Estimated by a model fitted to DFT

According to ML-estimated r2SCAN, Ga interstitial carrying total charge +3 in garnet Y3Al5O12 has an activation energy for migration of 0.9 eV.
At the ML-estimated r2SCAN level, Br_i [+1] in Cu2O [Pn-3m] (cuprite) shows a long-range migration barrier of 0.41 eV.
According to ML-predicted r2SCAN, diffusing Pd interstitials carrying total charge 0 in GaP (zinc-blende) has a migration enthalpy of 0.44 eV.
According to ML-estimated r2SCAN, C substituting O and migrating via a O vacancy with charge -2 in Sc2O3 (bixbyite) has a migration barrier of 2.99 eV.